Approximate values: calculated results with some random noise added.

The binding energy (positive if they attract) (Hf_In(+1) + N_O(-1) → Hf_In–N_O(0)) obtained with approximate PBE0 for Hf on In's site next to N on O's site in bixbyite In2O3 (Ia-3) is 0.2 eV.
What does approximate r2SCAN+rVV10 with HSE06 band edges give for the valence offset (film less substrate) of the InSe(0001) (P-6m2)/ScAl3C3(0001) heterojunction? -1.34 eV.
With the approximate DFT-r2SCAN functional, the vacancy formation energy for migration of the Co_Ir–v_Ir pair in Ir works out to 1.77 eV.
We consider crystalline HfW on top of a-ZrO2 (remark: a learned potential made the glass), for which the approximate DFT-r2SCAN unrelaxed work of separation is about 4.20 J/m².
Q: What is the approximate PBE0 transition level above valence band (+2/0) for a complex of a hafnium-for-gallium substitution and a germanium-for-gallium substitution (Hf_Ga–Ge_Ga) in β-Ga2O3 (C2/m) (remark: at or just beyond a band edge in HSE06)? A: 4.69 eV.
Going by approximate HSE06 + SOC, the hole barrier from the first layer into the second for the In0.125Al0.875As0.875Sb0.125/Ga0.8125Al0.1875As heterojunction on GaAs(001) should be 0.0 eV.
In the case of substitutional P on the As site at the In0.25Ga0.75As/GaAs(001) interface (1.56×10¹⁴ atoms/cm²), the energy relative to the main interface site (in place of As, in the first atomic layer of In0.25Ga0.75As) from approximate DFT-r2SCAN is 0.0 eV.
When migration of the Bi_Si–v_Si pair in 4H-SiC (singly positive, unpaired electrons: 2) is treated with approximate DFT-HSE06, the top of the highest hop in which the guest moves is 5.9 eV.
According to approximate DFT-HSE06, the migration barrier (along [0 0 1]) for migration of the Nb_Hf–v_Hf pair in polar orthorhombic HfO2 (triply negative) (remark: The r2SCAN search in the smaller supercell gave a path whose top lies 0.3 eV above this path's highest saddle in that same cell) equals about 2.58 eV.
The approximate DFT-r2SCAN data give the segregation energy (from the interior of Si) for C_Ge or C_Si at the interface between Si and the Si0.75Ge0.25(001) substrate (0.41×10¹⁴ atoms/cm²) (remark: the alloy is an ordered stand-in) as about 0.0 eV.
For a system consisting of a complex of a missing oxygen atom and a carbon-for-oxygen substitution (v_O–C_O) in monoclinic ordered Hf0.5Zr0.5O2 (Pc, alloy with ordered site occupancy), the approximate DFT-HSE06 transition level above valence band (0/-2) is 3.9 eV.
The table lists the approximate DFT-HSE06 migration barrier (in all three dimensions) for Sn migration by the interstitial mechanism in SiC (F-43m, 3C, charge +4) as about 4.5 eV.
Density functional theory with approximate DFT-HSE06 puts the top of the highest hop in which the guest moves for Cl migration by the vacancy mechanism in WS2 (P63/mmc, bulk 2H, on S's site, paired with a vacancy of S, charge +1) (remark: At the highest saddle the closed shell isn't the lowest electronic state) at about 3.51 eV.
With exchange and correlation described by approximate r2SCAN+rVV10 with HSE06 band edges, the conduction offset (film less substrate) for the ZnSnAs2(110)/KI(110) heterojunction is about -1.5 eV.
This section concerns substitutional As on Ge or Si sites at the Si0.5Ge0.5/Ge(001) interface (1.55×10¹⁴ atoms/cm²) (remark: the alloy is an ordered stand-in), whose segregation energy (from the interior of Si0.5Ge0.5) in approximate DFT-HSE06 is 0.1 eV.
The approximate HSE06 + SOC prediction for the shift of the electron barrier of P for Si in plane 1 (site 1, with 1 Ti, 1 Ge and 2 Si as neighbours) at a contact of amorphous Ti0.50(Si,Ge)0.50 on Si0.5Ge0.5, sample 3 is -0.2 eV.
Within approximate r2SCAN+rVV10 with HSE06 band edges, the hole barrier from the lower sheet into the upper for PbBi2Te4 on Bi2Te3 (remark: this method failed a lab check: barrier for holes) comes to about 0.43 eV.
[approximate r2SCAN+rVV10 with HSE06 band edges] The hole barrier from the lower sheet into the upper for a BiTeI/InSe heterobilayer (remark: this method failed a lab check: barrier for holes) is -0.2 eV.
